Estimated by a model fitted to DFT

estimated HSE06 run on fluorite CeO2, Ge on Ce's site next to Zn on Ce's site (remark: shallow levels aren't counted) finished: transition level below conduction band (-2/-4) = 0.26 eV
estimated HSE06 run on 4H-carborundum, Mg_Si-S_C complex finished: binding energy (positive if they attract) (Mg_Si(-2) + S_C(+2) → Mg_Si–S_C(0)) = 2.67 eV
ML-predicted HSE06 run on anatase (titania), Vac_Ti-O_i complex (remark: shallow levels aren't counted) finished: transition level below conduction band (+1/0) = 2.34 eV
surrogate HSE06 run on CuAu-I ordered In0.5Ga0.5As, I_As-S_As complex, atomically ordered alloy (remark: shallow levels aren't counted) finished: transition level above valence band (+3/+1) = 0.49 eV
ML-predicted HSE06 run on monoclinic gallia, Fe_Ga-Na_i complex finished: binding energy (positive if they attract) (Fermi level at the host's own trapped hole's level) = -0.26 eV
estimated HSE06 run on θ-Al2O3 in C2/m, Ca on Al's site next to Ca on Al's site (remark: shallow levels aren't counted) finished: transition level above valence band (+1/0) = 0.54 eV
ML-HSE06 run on wurtzite gallium(III) nitride, As_N-W_Ga complex (remark: shallow levels aren't counted) finished: transition level above valence band (+3/+2) = 1.15 eV
ML-HSE06 run on rock salt magnesia, Co_i-Cr_i complex finished: binding energy (positive if they attract) (Co_i(+1) + Cr_i(+1) → Co_i–Cr_i(+2)) = 0.01 eV
ML-HSE06 run on zinc blende gallium(III) antimonide, Te_Sb-C_i complex finished: binding energy (positive if they attract) (between neutral defects) = 0.48 eV
ML-predicted r2SCAN run on rutile stannic oxide, Ti_i diffusion, charge state +2 finished: migration barrier = 1.08 eV
ML-estimated HSE06 run on m-zirconium oxide, Ba_Zr-Nb_Zr complex finished: binding energy (positive if they attract) (Ba_Zr(-2) + Nb_Zr(0) → Ba_Zr–Nb_Zr(-2)) = 0.2 eV
estimated HSE06 run on α-germanium, In_Ge-Cr_i complex finished: binding energy (positive if they attract) (In_Ge(-1) + Cr_i(+1) → In_Ge–Cr_i(0)) = 0.52 eV
ML-HSE06 run on wurtzite aluminium nitride in P6_3mc, No. 186, As_N-As_N complex (remark: shallow levels aren't counted) finished: transition level above valence band (+3/+2) = 0.29 eV
ML-HSE06 run on zinc-blende InP in F-43m, Cd on In's site next to Nb on In's site finished: binding energy (positive if they attract) (Fermi level at mid-gap) = 0.62 eV
ML-r2SCAN run on HfO2 in Pca21, Cd migration by the vacancy mechanism, polar orthorhombic, on Hf's site, paired with a vacancy of Hf, charge -6 finished: migration barrier = 2.3 eV
ML-estimated HSE06 run on 2H-MoS2 in P63/mmc, O on S's site next to Si on Mo's site finished: binding energy (positive if they attract) (O_S(0) + Si_Mo(0) → O_S–Si_Mo(0)) = 0.23 eV